# Approximate values from a learned model for real and hypothetical materials

ThNbW<sub>2</sub>N<sub>6</sub> in R-3m by ML-r2SCAN => K<sub>0</sub> 255 GPa